According to ML-r2SCAN shifted to the HSE06 gap, MoBa3N4 (Pc) has an index of refraction for c-polarized light (589 nm) of 2.50.

According to ML-r2SCAN+rVV10 shifted to the HSE06 gap, Ca2TeS (P6_3/mmc) has an index of refraction for c-polarized light (589 nm) of 2.47.